Surrogate-model predictions

Q: What does ML-HSE06 give for the nearest-neighbour configuration of Li at an interstitial site and an interstitial H atom in α-quartz GeO2 in P3121?
A: The binding energy evaluated at the conduction band's bottom is 1 eV.

Task: estimate the ML-r2SCAN result for interstitially diffusing Sb carrying total charge -1 in diamond.
Answer: migration barrier 5.8 eV

Task: estimate the ML-HSE06 result for the As_C-C_i complex in 4H-SiC in P63mc (remark: shallow levels aren't counted).
Answer: transition level above valence band (+1/0) 2.04 eV

Q: What does estimated HSE06 give for Re occupying one Ga site and a single Cl atom replacing As side by side in zinc-blende GaAs (remark: shallow levels aren't counted)?
A: The ε(0/-1) − E_V is 1.31 eV.

Task: estimate the estimated HSE06 result for the nearest-neighbour configuration of Sr on the La sublattice and one Li atom in an interstitial position in rhombohedral LaAlO3.
Answer: binding energy (positive if they attract) (Sr_La(-1) + Li_i(+1) → Sr_La–Li_i(0)) 0.22 eV

Q: What does surrogate HSE06 give for In occupying one Ge site adjacent to the F_i defect in zinc-blende SiGe (an ordered alloy)?
A: The pair binding energy for a Fermi level at mid-gap is 0.21 eV.

Task: estimate the ML-estimated HSE06 result for a complex of one Li atom in place of a host Hf atom and an interstitial Cu atom at nearest-neighbour separation in baddeleyite-type HfO2.
Answer: binding energy in the neutral charge state 7.24 eV

Task: estimate the ML-HSE06 result for the B_Sn-F_i pair in romarchite (SnO) (remark: shallow levels aren't counted).
Answer: position of the +1/0 level above the VBM 0.06 eV

Task: estimate the ML-estimated HSE06 result for C_i in the +2 charge state in YOF in R-3m (rhombohedral).
Answer: migration barrier 1.17 eV

Q: What does ML-predicted HSE06 give for a Lu_Zr substitution paired with substitutional Ta on the Zr sublattice in HfZrO4 in Pc (an ordered alloy) (remark: shallow levels aren't counted)?
A: The transition level for 0/-1 relative to the VBM is 4.87 eV.

Q: What does ML-estimated HSE06 give for Cd on Zr's site next to Ga on O's site in monoclinic ZrO2?
A: The binding energy (positive if they attract) (Cd_Zr(0) + Ga_O(+5) → Cd_Zr–Ga_O(+5)) is 1.56 eV.

Q: What does estimated HSE06 give for an Y atom occupying a Zr site paired with interstitial Fe in zircon (ZrSiO4)?
A: The binding energy (positive if they attract) (Y_Zr(-1) + Fe_i(0) → Y_Zr–Fe_i(-1)) is 0.23 eV.

Q: What does estimated HSE06 give for a Re atom occupying an In site beside a F atom occupying an O site in bixbyite In2O3 (remark: shallow levels aren't counted)?
A: The ε(+3/+2) − E_V is 1.89 eV.

Task: estimate the estimated r2SCAN result for interstitial Co atoms in charge state 0 in InGaZnO4 in P2/m (ordered crystalline).
Answer: long-range migration barrier 0.41 eV

Q: What does surrogate HSE06 give for a nearest-neighbor pair of Si in place of one O atom and As on the O site in cuprite Cu2O?
A: The binding energy (positive if they attract) (between neutral defects) is 0.85 eV.

Task: estimate the ML-estimated HSE06 result for substitutional F on the O site with the K_Si substitutional defect as its nearest neighbour in α-quartz SiO2 in P3221.
Answer: fixed-charge binding energy for F_O(+1) + K_Si(-2) → F_O–K_Si(-1) 4.57 eV

Q: What does surrogate HSE06 give for a single Mn atom replacing Al adjacent to Zn on the Al sublattice in wurtzite AlN (remark: shallow levels aren't counted)?
A: The -1/-2 charge-state transition energy above the VBM is 3.01 eV.

Q: What does ML-HSE06 give for Y occupying one Si site as a nearest neighbour of La substituting for Si in Si2N2O in Cmc21?
A: The binding energy associated with La_Si(0) + Y_Si(0) → La_Si–Y_Si(0) is 1.01 eV.

Q: What does ML-HSE06 give for the first-neighbour pair formed by a single O vacancy and the C_Zn substitutional defect in wurtzite ZnO in P63mc (remark: shallow levels aren't counted)?
A: The transition level above valence band (+4/+2) is 1.17 eV.

Q: What does ML-estimated HSE06 give for Be on La's site next to I on O's site in hexagonal La2O3?
A: The charge-conserving binding energy for Be_La(+1) + I_O(+3) → Be_La–I_O(+4) is 2.53 eV.

Q: What does estimated r2SCAN give for Zr substituting Zn and migrating via a Zn vacancy in the 0 charge state in zinc-blende ZnTe?
A: The migration enthalpy is 1.42 eV.

Q: What does estimated HSE06 give for the C_O-Nb_Al complex in θ-Al2O3?
A: The binding energy (positive if they attract) (between neutral defects) is 3.09 eV.

Task: estimate the ML-estimated r2SCAN result for interstitial As atoms in the -1 charge state in zinc-blende ZnSe.
Answer: rate-limiting migration barrier 0.69 eV

Q: What does estimated HSE06 give for a complex of one Cl atom in an interstitial position and the H interstitial at nearest-neighbour separation in cubic BN?
A: The pair binding energy at total charge +2 is 0.11 eV.